A fitted model's guesses for real and hypothetical materials:

Compound, Space group, System, Theory, Remark, (0/-) level relative to the valence band maximum [eV]
ZnGa4As4S, No. 160, As vacancy, ML-r2SCAN with HSE06 band edges, further charges may be stable, 0.80
ZnGa2SiAs4, I-42m, C on As's site, ML-DD-RSH-CAM, further charges may be stable, 0.00
ordered Mg0.4Cd0.2Zn0.4O, No. 119, Li atom occupying a Cd lattice site, ML-r2SCAN+rVV10 with HSE06 band edges, further charges may be stable, 0.84
LaCuSe2, No. 14, N atom occupying a Se lattice site, ML-hybrid DFT (HSE06), further charges may be stable, 0.00
Be3WMo2N6, P3m1, N vacancy, ML-DD-RSH-CAM, further charges may be stable, 0.90
La3CuGeS7, No. 173, F atom occupying a S lattice site, ML-DD-RSH-CAM, further charges may be stable, 2.13
C6H10NO5P, No. 2, Mg atom occupying a H lattice site, ML-r2SCAN with HSE06 band edges, further charges may be stable, 3.87
Ca3B2O6, No. 15, O vacancy, ML-r2SCAN with HSE06 band edges, further charges may be stable, 5.69
SiSe2, P21/c, F on Se's site, ML-r2SCAN+rVV10 with HSE06 band edges, further charges may be stable, 2.00
BaAs2O6, No. 15, Si atom occupying an As lattice site, ML-r2SCAN with HSE06 band edges, further charges may be stable, 1.52
Ba2Sr9BeW14O54, P-1, In on W's site, ML-r2SCAN with HSE06 band edges, further charges may be stable, 2.12
RhAlPtS3, No. 19, Pt-on-Al antisite defect, ML-hybrid DFT (HSE06), further charges may be stable, 0.69
SiGeSO3, No. 174, N atom occupying an O lattice site, ML-hybrid DFT (HSE06), further charges may be stable, 2.37
Sr2HfS4, No. 61, F atom occupying a S lattice site, ML-hybrid DFT (HSE06), further charges may be stable, 2.76
Sr4YSc3Ag4Se12, Cm, Sr on Y's site, ML-r2SCAN+rVV10 with HSE06 band edges, further charges may be stable, 0.03
Al4SbN3, No. 215, native N interstitial, ML-r2SCAN+rVV10 with HSE06 band edges, further charges may be stable, 0.60
rubidium dihydrogen phosphite (RbH2PO3), No. 14, N atom occupying an O lattice site, ML-r2SCAN with HSE06 band edges, further charges may be stable, 3.26
B2Se9, P-1, B vacancy, ML-hybrid DFT (HSE06), further charges may be stable, 0.83
Rb4Th2(P2Se6)3, No. 2, N atom occupying a Se lattice site, ML-r2SCAN+rVV10 with HSE06 band edges, further charges may be stable, 0.63
Ba3CdGe5P7N, No. 24, Li atom occupying a Cd lattice site, ML-r2SCAN with HSE06 band edges, further charges may be stable, 0.11
In6TeO12, No. 148, N atom occupying an O lattice site, ML-r2SCAN with HSE06 band edges, further charges may be stable, 2.05
Sr3P4, No. 43, Si atom occupying a P lattice site, ML-hybrid DFT (HSE06), further charges may be stable, 0.84
kesterite Ag2ZnSnTe4, -, Zn vacancy, ML-r2SCAN+rVV10 with HSE06 band edges, further charges may be stable, 0.10
BaGa4O7, No. 31, Mg atom occupying a Ga lattice site, ML-hybrid DFT (HSE06), further charges may be stable, 1.00